Properties predicted by machine learning for materials that may not exist

Crystal  Space group  Theory  Remark  Result
glassy Sc₂₅.₈Si₁₃.₉O₄₈.₃N₁₂.₁  -  an ML model of a learned potential  -  mass density 3.44 g/cm3
GaTi₃O₈  P1̄  ML-r2SCAN+U  without LO-TO splitting  maximum zone-center phonon frequency (no LO-TO splitting) 839 cm-1
amorphous iron-zirconium-boron (47 at.% Fe, 40 at.% Zr and 13 at.% B)  -  ML-r2SCAN  a learned potential made the glass  mass density 6.91 g/cm3
La₃Cu₂AmO₈(101) slab  P4mm  ML-r2SCAN  -  work function φ 3.97 eV
film of LuB₂ on InAlP₂(001)  -  ML-r2SCAN with HSE06 band edges  this method failed a lab check  Φ_Bn 0.92 eV
CaSc₂ZrO₆  R3  ML-r2SCAN  -  electron band mass 4.6 mₑ
Li₃NiH₅  P4/mbm  ML-HSE06  -  estimated band-gap energy 0.56 eV
Au₃GaAl(201) slab  Pmmn  ML-LDA  -  E_surf 1.02 J m⁻²